Calculated results with some random noise added

We ran approximate r2SCAN on Fe migration by the interstitial mechanism in WSe2 in P63/mmc (bulk 2H, charge 0, unpaired electrons: 2) and found that its migration energy in the (0 0 1) plane is 0.34 eV. When P migration by the vacancy mechanism in BN in P63/mmc (hexagonal, on N's site, paired with a vacancy of N, charge +1) is calculated with approximate r2SCAN, the migration energy in the (0 0 1) plane is 5.53 eV. When Znᵢ diffusion in WS₂ (tungsten disulphide) in P6₃/mmc, #194 (bulk 2H, charge state 0) is calculated with approximate r2SCAN, the migration energy in the (0 0 1) plane is 1.47 eV. We ran approximate r2SCAN on Alᵢ diffusion in Y₂O₃ (yttria) in Ia3̄, #206 (bixbyite, charge state +3) and found that its migration barrier for 3D diffusion is 1.87 eV. We ran approximate r2SCAN on Fᵢ diffusion in ZrSiO₄ (zirconium orthosilicate) in I4₁/amd, #141 (zircon-type, charge state +1) (remark: At the highest saddle the closed shell isn't the lowest electronic state) and found that its migration energy along [0 1 0] is 1.54 eV. When v_{Zn}-mediated Ga_{Zn} diffusion in ZnTe (zinc telluride) in F4̄3m, #216 (zinc-blende, charge state -1) is calculated with approximate r2SCAN, the migration barrier for 3D diffusion is 2.33 eV. We ran approximate HSE06 on Mnᵢ diffusion in ordered Hf₀.₅Zr₀.₅O₂ in Pc, #7 (ordered ferroelectric, charge state 0, unpaired electrons: 1) (remark: If the spin changes on the way, to 3 unpaired electrons, the barrier in r2SCAN could be as low as 1.76 eV; If the spin changes on the way, to 3 unpaired electrons, the barrier in HSE06 could be as low as 1.50 eV) and found that its migration energy along [1 0 0] is 2.47 eV. When v_{Se}-mediated S_{Se} diffusion in ZnSe (zinc(II) selenide) in F4̄3m, #216 (zinc-blende, charge state 0) is calculated with approximate r2SCAN, the migration barrier for 3D diffusion is 2.38 eV. We ran approximate r2SCAN on v_{B}-mediated Zr_{B} diffusion in BAs (boron arsenide) in F4̄3m, #216 (zinc-blende, charge state -2) and found that its migration barrier for 3D diffusion is 2.81 eV. We ran approximate r2SCAN on v_{Te}-mediated As_{Te} diffusion in CdTe (cadmium telluride) in F4̄3m, #216 (zinc-blende, charge state +1) and found that its migration barrier for 3D diffusion is 1.92 eV. We ran approximate r2SCAN on v_{Si}-mediated Ge_{Si} diffusion in SiC (silicon carbide) in P6₃mc, #186 (4H, charge state -2, unpaired electrons: 2) and found that its migration energy in the (0 0 1) plane is 2.91 eV. We ran approximate r2SCAN on Hf migration by the interstitial mechanism in Sc2O3 in Ia-3 (bixbyite, charge +4) (remark: In r2SCAN another form that isn't compact lies up to 0.1 eV below the one that the barrier counts from) and found that its migration barrier for 3D diffusion is 2.49 eV. We ran approximate HSE06 on Ar migration by the interstitial mechanism in SiO2 in P3221 (α-quartz, charge 0) and found that its migration energy along [0 0 1] is 0.01 eV. When v_{Ge}-mediated Ta_{Ge} diffusion in GeO₂ (germania) in P4₂/mnm, #136 (rutile, charge state -3) is calculated with approximate r2SCAN, the migration energy along [0 0 1] is 4.29 eV. When Siᵢ diffusion in Ga₂O₃ (gallium(III) oxide) in C2/m, #12 (β-phase, charge state +4) is calculated with approximate HSE06 (remark: In r2SCAN a form with the displaced host atom further from the guest, or the host further rearranged, lies up to 0.2 eV below the lowest compact form), the migration energy along [0 0 1] is 1.51 eV. We ran approximate r2SCAN on Gaᵢ diffusion in BeO (beryllia) in P6₃mc, #186 (wurtzite, charge state +3) and found that its migration energy in the (0 0 1) plane is 1.85 eV.